% Sr₃Sc₂(OH)₁₂: ML-estimated formation energy = -1.95 eV/atom

% orthorhombic NaReAs₃ (Pnma, orthorhombic): ML-estimated formation energy = -0.18 eV/atom

% LuBr3: ML-estimated formation energy = -2.17 eV/atom

% O5Ir: ML-estimated formation energy = -0.24 eV/atom

% As0.9Cd0.1: ML-estimated formation energy = -0.01 eV/atom

% Os3Rb10SO10: ML-estimated formation energy = -1.62 eV/atom

% Sn₃NBr₃: ML-estimated formation energy = -0.64 eV/atom

% BiOs: ML-estimated formation energy = 0.58 eV/atom

% Gd₃Ir₄: ML-estimated formation energy = -0.75 eV/atom